- Ba0.5Pb0.5Zr0.25Ti0.75O3/Sr0.5Pb0.5Sn0.75Ge0.25O3, pseudomorphic on SrTiO3(001): an ML model of a dielectric-dependent hybrid + spin-orbit coupling (remark: this method failed a lab check) hole barrier from the first layer into the second 0.21 eV